ML-HSE06+SOC gives In0.125Ga0.875As0.1875Sb0.8125/MgS0.8125Te0.1875 on InP(001) (remark: this method failed a lab check) a valence band offset E_v(In0.125Ga0.875As0.1875Sb0.8125) − E_v(MgS0.8125Te0.1875) of 2.16 eV.
ML-HSE06+SOC gives the Si0.34375Ge0.5625Sn0.09375/Si1−xGex (x = 0.21875) interface, coherently strained to (001)-oriented Si0.28125Ge0.71875 (remark: this method failed a lab check) a valence band offset E_v(Si0.34375Ge0.5625Sn0.09375) − E_v(Si0.78125Ge0.21875) of 0.44 eV.
ML-HSE06+SOC gives the In0.6875Ga0.3125As0.4375P0.5625/GaAs1−xSbx (x = 0.5) interface, coherently strained to (001)-oriented InP (remark: this method failed a lab check) a valence band offset E_v(In0.6875Ga0.3125As0.4375P0.5625) − E_v(GaAs0.5Sb0.5) of -0.56 eV.
ML-HSE06+SOC gives the InxAl1−xN (x = 0.375)/MgxZn1−xO (x = 0.375) interface, coherently strained to (0001)-oriented In0.3125Al0.6875N (remark: this method failed a lab check) a valence band offset E_v(In0.375Al0.625N) − E_v(Mg0.375Zn0.625O) of 0.28 eV.